{"compound": "NbGdBa2O6", "space_group": "P4/mbm", "method": "ML-r²SCAN+U", "effective hole mass [m_e]": 2.12}
{"compound": "Fr3Y2Cl9", "space_group": "P63/mmc", "method": "ML-r²SCAN+rVV10", "effective hole mass [m_e]": 2.89}
{"compound": "GaNaBaF6", "space_group": "P3m1", "method": "ML-r2SCAN", "effective hole mass [m_e]": 12.3}
{"compound": "NpHgO4", "space_group": "Cmmm", "method": "ML-r²SCAN+U", "effective hole mass [m_e]": 7.9}
{"compound": "AlTeF", "space_group": "P-6m2", "method": "ML-r2SCAN", "effective hole mass [m_e]": 0.50}
{"compound": "MgCuRbSe2", "space_group": "Cmme", "method": "ML-r²SCAN+rVV10", "effective hole mass [m_e]": 1.20}
{"compound": "C12H24N6O6S4", "space_group": "P-1", "method": "ML-r²SCAN+rVV10", "effective hole mass [m_e]": 9.6}
{"compound": "LuBiO4", "space_group": "P21/c", "method": "ML-r²SCAN+rVV10", "effective hole mass [m_e]": 4.2}
{"compound": "Br2S4O2", "space_group": "P-1", "method": "ML-r²SCAN+rVV10", "effective hole mass [m_e]": 1.73}
{"compound": "Sn2TcGe2Cl2F10", "space_group": "P-1", "method": "ML-r²SCAN+rVV10", "effective hole mass [m_e]": 4.4}
{"compound": "Ba3Mn3Be2ZnTe9", "space_group": "Cmcm", "method": "ML-r²SCAN+rVV10", "effective hole mass [m_e]": 0.79}
{"compound": "Zn2GeH8", "space_group": "C2/m", "method": "ML-r2SCAN", "effective hole mass [m_e]": 1.02}
{"compound": "Rb7NbAs4", "space_group": "Pmn21", "method": "ML-r²SCAN+rVV10", "effective hole mass [m_e]": 4.5}
{"compound": "NiZn7O8", "space_group": "P3m1", "method": "ML-r²SCAN, averaged at 300 K, over all directions", "mean hole effective mass mh* [m_e]": 3.7}
{"compound": "CeZrN2I", "space_group": "P21/m", "method": "ML-r²SCAN+rVV10", "effective hole mass [m_e]": 22.0}
{"compound": "TaMnLi3O6", "space_group": "C2", "method": "ML-r²SCAN+U", "effective hole mass [m_e]": 4.6}